Formula; Space group; Theory; Index of refraction at 589 nm
Mn7SiCO12; C2/c; ML-r²SCAN+U shifted to the HSE06 gap; 2.04